A fitted model's guesses for materials that may not exist (not first-principles results).

According to ML-r2SCAN shifted to the HSE06 gap, La3Ta2N5S2 (space group I4/mmm) has a linear absorption coefficient (direct transitions, 589 nm) of 9 per μm.
According to ML-r2SCAN shifted to the HSE06 gap, CsMgAlF6 (space group Imma) has a linear absorption coefficient (direct transitions, 589 nm) of 0 per μm.
At the ML-r2SCAN+rVV10 shifted to the HSE06 gap level, UPb2CuSe5 (space group Cmc21) shows a linear absorption coefficient (direct transitions, 589 nm) of 17 per μm.
At the ML-r2SCAN+U shifted to the HSE06 gap level, NiSn2LiO6 (space group P1) shows a linear absorption coefficient (direct transitions, 589 nm) of 1 per μm.
According to ML-r2SCAN shifted to the HSE06 gap, CrRb3O7 (space group P4/mmm) has a linear absorption coefficient (direct transitions, 589 nm) of 0 per μm.
According to ML-r2SCAN shifted to the HSE06 gap + spin-orbit coupling, Li4U5O21Se2 (space group P-1) has a linear absorption coefficient (direct transitions, 589 nm) of 0 per μm.
At the ML-r2SCAN+rVV10 shifted to the HSE06 gap level, Sn8Sr13Si6As22 (space group I-42m) shows a linear absorption coefficient (direct transitions, 589 nm) of 13 per μm.
At the ML-r2SCAN shifted to the HSE06 gap level, NbLi2TlS4 (space group Ama2) shows a linear absorption coefficient (direct transitions, 589 nm) of 0 per μm.